Estimated by a model fitted to DFT

| crystal | system | theory | result |
|---|---|---|---|
| monoclinic HfO2 | complex of fluorine at an oxygen site and substitutional tellurium on the oxygen sublattice | estimated HSE06 | binding energy (positive if they attract) (F_O(+1) + Te_O(+4) → F_O–Te_O(+5)) -0.42 eV |
| 3C-SiC | one Cu atom in an interstitial position with the O_C substitutional defect as its nearest neighbour | ML-predicted HSE06 | association energy for O_C(0) + Cu_i(+1) → O_C–Cu_i(+1) 1.92 eV |